Machine-learning estimates for possibly hypothetical materials (not first-principles results):

MoCu3 (Pmmn) was studied in ML-r²SCAN, where its L* value equals 81.4.